Machine-learning estimates, not calculations

1. beta-Ga2O3 (C2/m), Ti-on-Ga substitution next to Cr at an interstitial site: ML-estimated HSE06 (remark: shallow levels aren't counted) (+1/0) level measured from the valence band maximum 3.89 eV